Surrogate-model predictions

With estimated r2SCAN+rVV10, we obtain for Bi2Al4O9(100)/ZnSe(110) a work of separation of 0.87 J/m².
Calculations on AuSn(10-10)/hexagonal NbN(10-10) with estimated r2SCAN+rVV10 yield a work of separation of 1.04 J/m².
Calculations on ZrPtGe(100)/PtGe(001) with estimated r2SCAN+rVV10 yield a work of separation of 3.34 J/m².
With estimated r2SCAN+rVV10, we obtain for Cu3Al(021)/Cu2CdSiSe4(010) (remark: this method failed a lab check: work of separation) a work of separation of 1.03 J/m².